Estimates, from a fitted model

Columns: ML-estimated band gap [electron volts]; ML-estimated thermal conductivity k [W/(m K)]; ML-estimated volume per atom V₀ [Å³]; ML-estimated Debye temperature [K]; ML-estimated Young modulus [GPa]
Sr4Rh2Se6O21 = 2.7 1.36 14.99 293 58
rubidium mercury bismuth selenide RbHgBiSe3 = 1.4 0.356 30.9 132 30.6
In2Bi3Te7I = 0.63 0.51 33.9 147 38.6
praseodymium cerium sulfide PrCeS3 = 1.3 1.13 24.0 285 88
P2_1/m LaZnBS4 = 3.3 1.48 20.4 306 71
niobium thallium sulfide NbTl3S4 (I-43m) = 2.2 0.433 27.8 128 20.8
Cs2Sn3(SbSe5)2 = 1.6 0.50 32.1 147 26.8
Ba0.8Pb0.2CeCuS3 = 1.8 0.84 23.7 264 76
Li2Al2SiS6 = 4.4 2.65 20.4 375 53
Cs3Bi0.3Sb1.7Br9 = 2.5 0.277 38.1 127 18.2
magnesium manganese chloride Mg0.94Mn0.06Cl2 (R-3m) = 6.1 3.37 22.3 286 36.0
P-1 Te3SO8 = 3.7 1.75 14.29 257 57
C2Ca4N5 = 4.1 6.4 15.20 427 73
barium holmium vanadium telluride Ba3Ho2V4Te16 = 0.34 0.83 31.3 155 36.5
P2_1/c Sr2Ho0.9Bi0.1NbO6 = 3.5 2.05 14.05 438 186
lanthanum manganese zirconium oxide La2MnZrO6 = 2.8 2.55 13.63 430 172